Surrogate-model predictions

We ran surrogate r2SCAN+rVV10 on a hexagonal Y₅Ge₃(0001)/zinc-blende AlSb(111)B junction (remark: this method failed a lab check: work of separation) and found that its work of interfacial separation is 1.98 J m-2.
When a cubic Pd₃Sn(110)/monoclinic YTaO₄(001) junction is calculated with surrogate r2SCAN+rVV10 (remark: this method failed a lab check: work of separation), the work of interfacial separation is 1.18 J m-2.
We ran surrogate r2SCAN+rVV10 on a monoclinic NbAs₂(101̄)/orthorhombic Nb₂B₃(111) junction and found that its work of interfacial separation is 2.17 J m-2.
When a hexagonal WC(101̄0)/pyrite-type PtAs₂(110) junction is calculated with surrogate r2SCAN+rVV10 (remark: this method failed a lab check: work of separation), the work of interfacial separation is 2.49 J m-2.
When Imm2 Cu2SnTe3(121) on Pnma NiSi(111) is calculated with surrogate r2SCAN+rVV10, the work of interfacial separation is 1.78 J m-2.
We ran surrogate r2SCAN+rVV10 on a hexagonal LaGa₂(101̄1)/monoclinic As₂Se₃(010) junction (remark: this method failed a lab check: work of separation) and found that its work of interfacial separation is 1.03 J m-2.
We ran surrogate r2SCAN+rVV10 on a cubic NaF(100)/rhombohedral CuAlO₂(011̄2) junction and found that its work of interfacial separation is 0.49 J m-2.
We ran surrogate r2SCAN+rVV10 on P213 PtAl(111) on R-3m TlBiS2(0001) (remark: this method failed a lab check: work of separation) and found that its work of interfacial separation is 1.15 J m-2.
We ran surrogate r2SCAN+rVV10 on a Be(0001)/molybdenum disilicide-structured MoSi₂(110) stack (remark: this method has passed no lab check, and failed one on pairs that react) and found that its work of separation (WoS) is 2.81 J m-2.
We ran surrogate r2SCAN+rVV10 on a cubic ScAl₃(110)/orthorhombic CsPbBr₃(010) junction (remark: this method failed a lab check: work of separation) and found that its work of interfacial separation is 1.17 J m-2.
We ran surrogate r2SCAN+rVV10 on a cubic CoSi(100)/rhombohedral Bi₄Se₃(0001) junction and found that its work of interfacial separation is 0.92 J m-2.
We ran surrogate r2SCAN+rVV10 on a rhombohedral PdCoO₂(011̄5)/tetragonal Ta₂Ni(110) junction and found that its work of interfacial separation is 4.82 J m-2.
When a cubic HfRu(110)/cubic CoGa(110) junction is calculated with surrogate r2SCAN+rVV10, the work of interfacial separation is 4.07 J m-2.
When a tetragonal CoPt(001)/tetragonal CoSn₂(110) junction is calculated with surrogate r2SCAN+rVV10, the work of interfacial separation is 3.18 J m-2.
When a cation-ordered rock-salt Li₃NbO₄(110)/tetragonal CuInSe₂(110) junction is calculated with surrogate r2SCAN+rVV10, the work of interfacial separation is 0.66 J m-2.
When Fm-3m ScSb(100) on Cmcm Zr3AlN(001) is calculated with surrogate r2SCAN+rVV10, the work of interfacial separation is 2.05 J m-2.